# Approximate values from a learned model for real and hypothetical materials (not simulated directly)

* Hf(101̄0)–single-layer h-BN interface: ML-r²SCAN+rVV10 unrelaxed work of adhesion 1.31 J/m²
* graphite–single-layer SnO interface: ML-r²SCAN+rVV10 unrelaxed work of adhesion 0.22 J/m²
* VN(100)–single-layer HfS₂ interface: ML-r²SCAN+rVV10 unrelaxed work of adhesion 0.75 J/m²
* Mo(100)–single-layer HfS₂ interface: ML-r²SCAN+rVV10 unrelaxed work of adhesion 2.70 J/m²
* WSi₂(110)–single-layer HfSe₂ interface: ML-r²SCAN+rVV10 unrelaxed work of adhesion 0.77 J/m²
* Cu(110)–single-layer phosphorene interface: ML-r²SCAN+rVV10 unrelaxed work of adhesion 1.67 J/m²
* NiAl(110)–single-layer PbI₂ interface: ML-r²SCAN+rVV10 unrelaxed work of adhesion 0.23 J/m²
* Cu₃Au(111)–single-layer ZrNCl interface: ML-r²SCAN+rVV10 unrelaxed work of adhesion 0.35 J/m²